| Compound | Symmetry | Case | Theory | Remark | Result |
|---|---|---|---|---|---|
| hexagonal C(0001) contact to rock-salt NiO(100) | - | - | ML-r2SCAN+rVV10 with HSE06 band edges | this method failed a lab check | electron Schottky barrier 3.13 eV |
| amorphous 81TeO₂-19La₂O₃ (mol%) | - | - | ML-r2SCAN+rVV10 | a learned potential made the glass | ρ 5.60 g/cm³ |
| crystalline TaWN₂ gate electrode on a-Al₂O₃ | - | - | ML-r2SCAN | a learned potential made the glass; this method failed a lab check | eWF 4.83 eV |
| a-Nb₀.₆Y₀.₄O₁.₈N₀.₂ on GaN | - | - | ML-r2SCAN with hybrid band edges | a learned potential made the glass; this method failed a lab check | electron tunneling barrier 0.79 eV |
| Ta2B on CdS(0001) | - | - | ML-r2SCAN with HSE06 band edges | this method failed a lab check | electron Schottky barrier -0.23 eV |
| MoS2O9 | P63mc | - | ML-r2SCAN+rVV10 | - | ΔHf -1.51 eV atom⁻¹ |
| triclinic Ca₄As₂O₉ | P1, No. 1 | - | ML-r2SCANh | without LO-TO splitting | highest Γ-point phonon frequency 871 cm^-1 |
| triclinic Ag₃Hf₂F₁₄ | P-1, No. 2 | - | ML-r2SCAN | - | optical dielectric constant calculated with r2SCAN 3.02 |
| tetragonal sodium tetrasilicate | P-42₁m, No. 113 | - | ML-HSE06 | - | estimated band gap 6.35 eV |
| orthorhombic GeOCl₂ | Pnna, No. 52 | - | ML-r2SCAN+rVV10 | - | effective hole mass 7.6 m₀ |
| triclinic Ti₂NbVP₂O₁₄ | P-1, No. 2 | - | ML-r2SCAN | - | bulk elastic modulus 103 GPa |
| orthorhombic MgPd₃Sn(131) surface | Cmcm, No. 63 | - | ML-r2SCAN | - | E_vac − EF 4.43 eV |
| Hg5Zn7S12 | P21 | - | ML-r2SCANh | - | static εr 12.0 |
| tetragonal CeIn₂Sn₂(101) surface | P4/nmm, No. 129 | - | ML-RPBE | - | energy of nitrogen adsorption with the revised Perdew–Burke–Ernzerhof (RPBE) functional -0.39 eV |
| rhombohedral zinc metagermanate | R-3, No. 148 | Al_Zn, in the growth limit that most favours this defect | ML-r2SCAN with HSE06 band edges | further charges may be stable | formation energy with the Fermi level at midgap -0.56 eV |
| trigonal Ca₈V₂Fe₄O₁₉ | P3m1, No. 156 | - | ML-r2SCAN+U and HSE06 | - | clamped-ion dielectric permittivity ε(∞) 4.03 |
| Ga5Si10Ag4Au6 | R-3m | - | ML-r2SCAN | - | bulk elastic modulus 98 GPa |
| orthorhombic AlGeSbO₆ | Pbcn, No. 60 | - | ML-r2SCAN | - | estimated band gap 2.87 eV |
| hexagonal Pd₂HfSb | P6₃/mmc, No. 194 | - | ML-r2SCAN, from the Fermi surface | - | mean plasma energy ħω_p 3.65 eV |
| GaN/In₀.₁₈₇₅Al₀.₃₇₅Ga₀.₄₃₇₅N heterojunction, pseudomorphic on AlN(0001) | - | - | ML-HSE06 with spin–orbit coupling | this method failed a lab check | conduction band offset (In₀.₁₈₇₅Al₀.₃₇₅Ga₀.₄₃₇₅N relative to GaN) -0.19 eV |
| P42/mnm TiO2(110) on P-3m1 HfS2(0001) | - | - | ML-r2SCAN+rVV10 | this method failed a lab check | work of interfacial separation 0.28 J m-2 |
| Bi2TeSe2 | R-3m | - | ML-r2SCAN+rVV10 | - | estimated band gap 0.94 eV |
| rhombohedral Dy₂Se₂S(01-18) surface | R-3m, No. 166 | - | ML-r2SCAN+rVV10 | - | specific surface energy 0.61 J m-2 |
| monoclinic Ta₂Ti₄Zn₃N₃ | C2/c, No. 15 | - | ML-r2SCAN | - | plasma energy ħω_p 2.52 eV |
| monoclinic ordered Sr₁.₅Ca₁.₅Ga₂P₄ | Cc, No. 9 | - | ML-HSE06 | - | estimated band gap 1.66 eV |
| amorphous 64TeO₂-18ZnO-13HfO₂-5SiO₂ (mol%) | - | - | ML-r2SCAN+rVV10 | a learned potential made the glass | ρ 5.79 g/cm³ |
| rhombohedral GeTe(11-20) grown on hexagonal BaAgSb(10-10) | - | - | ML-r2SCAN+rVV10 with HSE06 band edges | - | valence band offset (GeTe relative to BaAgSb) -0.58 eV |
| WLa on amorphous HfO2 | - | - | ML-r2SCAN | a learned potential made the glass | work of separation W_sep without relaxation 2.80 J m-2 |
| trigonal Pa₂PuO₆(0001) surface | P-3m1, No. 164 | - | ML-r2SCAN | - | E_vac − EF 2.84 eV |
| MgCu₂ contact to β-Ga₂O₃(001) | - | - | ML-r2SCAN | - | interface energy E_int -1.50 J m-2 |
| tetragonal ZnIn₂O₂F₄ | P4₂/mnm, No. 136 | - | ML-r2SCAN+rVV10 | - | me* 0.33 m₀ |
| amorphous 47.3La₂O₃-45HfO₂-7.8Ta₂O₅ (mol%) | - | - | ML-r2SCAN+rVV10 | a learned potential made the glass | ρ 7.31 g/cm³ |